Crystal  Space group  Functional  Remark  Result
benitoite-type BaSi4O9  -  ML-r²SCAN+rVV10  -  bulk elastic modulus 140 GPa
a-Zn0.56Y0.24Mg0.12Ga0.08Ox  -  ML-r²SCAN+rVV10  a learned potential made the glass  Young's modulus of elasticity 98 GPa
KLiPr2Te3WO16  P1  ML-DFT-r2SCAN  -  electron band mass 0.98 m0
Ca21HfScSi14Sn21Pt13  C2, #5  ML-DFT-r2SCAN  -  bulk elastic modulus 73 GPa